# Learned estimates of DFT results for materials that may not exist (not simulated directly)

Formula & Symmetry & Method & Threshold energy for direct absorption of 1 per micrometer [eV] \\
\hline
Rb2N2Te & R-3m & ML-r²SCAN+rVV10 shifted to the HSE06 gap & 2.38 \\
CrI$_{4}$O$_{12}$ & P2$_{1}$ & ML-r²SCAN+U shifted to the HSE06 gap & 2.41 \\
Ca$_{2}$HfMoO$_{6}$ & P2$_{1}$/c & ML-r²SCAN+U shifted to the HSE06 gap & 1.95 \\
BrGe$_{19}$H$_{12}$N$_{3}$O & P$\bar{1}$ & ML-r²SCAN+rVV10 shifted to the HSE06 gap & 1.89 \\
CuI$_{6}$Th & P$\bar{3}$1m & ML-r²SCAN+rVV10 shifted to the HSE06 gap & 2.78 \\
H$_{9}$KRbRe & Pnma & ML-r²SCAN shifted to the HSE06 gap + SOC & 6.30 \\
AsLa$_{2}$N & Pnma & ML-r²SCAN+rVV10 shifted to the HSE06 gap & 0.95 \\
AsN$_{4}$P$_{3}$Te$_{4}$ & Pnnm & ML-r²SCAN+rVV10 shifted to the HSE06 gap & 1.34 \\
BaCu$_{2}$IrO$_{6}$Zn & Fdd2 & ML-r²SCAN shifted to the HSE06 gap & 1.76 \\
FeHf$_{2}$O$_{10}$Y$_{2}$Zn$_{2}$ & P2$_{1}$/c & ML-r²SCAN+U shifted to the HSE06 gap & 4.23 \\
BaSr2S3 & P-3m1 & ML-r²SCAN shifted to the HSE06 gap + SOC & 3.45 \\
H$_{8}$P$_{7}$S & P2$_{1}$/c & ML-r²SCAN+rVV10 shifted to the HSE06 gap & 3.70 \\
Al$_{2}$HgSe$_{2}$Te$_{2}$ & C2 & ML-r²SCAN+rVV10 shifted to the HSE06 gap & 2.06 \\
Ga$_{4}$I$_{3}$Na$_{3}$O$_{24}$Pb$_{3}$ & P6$_{3}$22 & ML-r²SCAN shifted to the HSE06 gap & 3.37 \\
Cs$_{2}$MnS$_{4}$Ti & Fddd & ML-r²SCAN+rVV10 shifted to the HSE06 gap & 3.04 \\
LiMg4Co2H13 & P63/mmc & ML-r²SCAN shifted to the HSE06 gap & 3.44 \\
Na2KY2Cl9 & P321 & ML-r²SCAN shifted to the HSE06 gap + SOC & 6.15 \\
ZnGa2GeN4 & Pmn21 & ML-r²SCAN+rVV10 shifted to the HSE06 gap & 3.19 \\
FeGa$_{2}$H$_{12}$K$_{5}$Na & R$\bar{3}$m & ML-r²SCAN shifted to the HSE06 gap & 3.31 \\
Bi2S2BrCl & P3m1 & ML-r²SCAN+rVV10 shifted to the HSE06 gap & 2.53 \\
K2SrPuO4 & P2/m & ML-r²SCAN shifted to the HSE06 gap & 3.51 \\
Rb$_{2}$Te$_{4}$UY & P2/m & ML-r²SCAN+rVV10 shifted to the HSE06 gap & 1.20 \\
ordered Ba$_{0.5}$Sr$_{0.5}$Be$_{2}$Al$_{2}$O$_{6}$ & Cc & ML-r²SCAN shifted to the HSE06 gap & 6.83 \\
Br$_{9}$TaTe & P2$_{1}$/m & ML-r²SCAN+rVV10 shifted to the HSE06 gap & 2.95 \\